Estimated by a model fitted to DFT

[ML-estimated r²SCAN+rVV10] Pnma Ni2Si(001) on P21/m Zn3Mo2O9(001) (remark: this method failed a lab check: work of separation): ideal work of separation (W_sep) = 1.1 J m-2